Estimated by a model fitted to DFT

[surrogate r2SCAN+rVV10] R-3c Ga2O3(10-11) on I-42d SiO2(001): work of interfacial separation = 1.89 J/m2
[surrogate r2SCAN+rVV10] SnO₂(100) on hexagonal Si₃N₄(11-20): work of interfacial separation = 2.15 J/m2